Properties predicted by machine learning for real and hypothetical materials.

We ran ML-DFT (r2SCAN) on Ag₃PdF₇ in Cm and found that its average electron effective mass is 2.26 m₀.
When the InAs/In₀.₁₈₇₅Al₀.₈₁₂₅As₀.₃₇₅Sb₀.₆₂₅ heterojunction, pseudomorphic on GaSb(110) is calculated with ML-HSE06+SOC (remark: this method failed a lab check), the Ec(In₀.₁₈₇₅Al₀.₈₁₂₅As₀.₃₇₅Sb₀.₆₂₅) - Ec(InAs) is 1.34 eV.
We ran ML-r2SCAN+rVV10 on TlTaS₂ in P6̄m2 and found that its formation energy from the elements is -1.01 eV per atom.
We ran ML-HSE06+SOC on the Ge₀.₈₇₅Si₀.₁₂₅/Ge₀.₃₄₃₇₅Si₀.₆₅₆₂₅ heterojunction, pseudomorphic on InP(001) (remark: this method failed a lab check) and found that its Ec(Si₀.₆₅₆₂₅Ge₀.₃₄₃₇₅) - Ec(Si₀.₁₂₅Ge₀.₈₇₅) is -0.28 eV.
We ran ML-r2SCAN+rVV10 with HSE06 band edges on Pb(111) on top of Ta₂O₅(100) and found that its electron Schottky barrier is 0.40 eV.
When Ba₂ZnSrO₆ in Fm3̄m is calculated with ML-r2SCAN and HSE06, the εs is 21.0.
We ran ML-r2SCAN+rVV10 with HSE06 band edges on Au(111) on top of CaO(001) and found that its electron Schottky barrier is 3.63 eV.
We ran ML-r2SCAN+rVV10 on K₃Li₂HBr₅Cl in P2₁2₁2 and found that its formation energy from the elements is -1.69 eV per atom.
When non-crystalline Si₅As₃₁Te₃₈Se₂₆ is calculated with ML-r2SCAN+D3 (remark: a learned potential made the glass), the per-atom formation energy is 0.02 eV per atom.
When Ni₅Rh₇ in C2/m is calculated with ML-DFT (r2SCAN), the bulk modulus K is 232 GPa.
When C₇H₆BNO₂ in P2₁/c is calculated with ML-hybrid DFT (HSE06), the estimated electronic band gap is 3.75 eV.
We ran ML-DFT (r2SCAN) on SmPdRu in Pnma (remark: 4f levels left out) and found that its estimated electronic band gap is 0.00 eV.
When MgCuAl in P2₁3 is calculated with ML-DFT (r2SCAN), the plasma frequency ωp is 3.74 eV.
When amorphous Sr48Zr47La5 oxide is calculated with ML-r2SCAN+rVV10 (remark: a learned potential made the glass), the Young's modulus (Y) is 81 GPa.
We ran ML-DFT (r2SCAN) on La₁₂YScAg₁₀ in I4̄ and found that its resistivity ρ at 300 K is 161 μΩ-cm.
We ran ML-r2SCAN+rVV10 on Tl2CeNa2Se4 in C2/m and found that its average electron effective mass is 33 m₀.